Estimates for ideal, clean interfaces

{"compound": "monoclinic V₂O₅(001) deposited on orthorhombic Bi₂S₃(100)", "method": "ML-r2SCAN+rVV10", "separation work [J/m^2]": 0.25}
{"compound": "hexagonal Zr₅Ge₃(0001) deposited on cubic GeTe(111)", "method": "ML-r2SCAN+rVV10", "remark": "this method failed a lab check: work of separation", "separation work [J/m^2]": 2.41}
{"compound": "L10 NbIr(101) deposited on SiO₂(100) (P4₁2₁2)", "method": "ML-r2SCAN+rVV10", "remark": "this method failed a lab check: work of separation", "separation work [J/m^2]": 2.87}
{"compound": "rutile IrO₂(100) deposited on hexagonal TaSi₂(10-11)", "method": "ML-r2SCAN+rVV10", "separation work [J/m^2]": 4.85}
{"compound": "trigonal SrMg₂As₂(0001) deposited on tetragonal MgF₂(100)", "method": "ML-r2SCAN+rVV10", "separation work [J/m^2]": 0.53}
{"compound": "hexagonal NbAu₂(11-20) deposited on orthorhombic BaCl₂(001)", "method": "ML-r2SCAN+rVV10", "remark": "this method failed a lab check: work of separation", "separation work [J/m^2]": 0.83}
{"compound": "rhombohedral MgCN₂(01-12) deposited on trigonal MgBr₂(0001)", "method": "ML-r2SCAN+rVV10", "separation work [J/m^2]": 0.26}
{"compound": "L21 Co₂FeAl(111) deposited on tetragonal CuAu(001)", "method": "ML-r2SCAN+rVV10", "separation work [J/m^2]": 4.08}
{"compound": "tetragonal CdSiAs₂(101) deposited on hexagonal InN(11-20)", "method": "ML-r2SCAN+rVV10", "separation work [J/m^2]": 0.69}
{"compound": "rhombohedral Sb(0001) deposited on orthorhombic Co₂Si(101)", "method": "ML-r2SCAN+rVV10", "separation work [J/m^2]": 1.98}
{"compound": "fcc Pd(100) deposited on cubic HfN(100)", "method": "ML-r2SCAN+rVV10", "separation work [J/m^2]": 3.79}
{"compound": "zircon-type YVO₄(110) deposited on c-BN(110)", "method": "ML-r2SCAN+rVV10", "separation work [J/m^2]": 1.35}